# Predictions of a model fitted to DFT for real and hypothetical materials (not simulated directly)

[ML-r2SCAN+U shifted to the HSE06 gap] ZnLuTiF6 (C2/c): refractive index at 589 nm = 1.58
[ML-r2SCAN+rVV10] Ba3Bi3O8 (Cmcm): Young's modulus = 101 GPa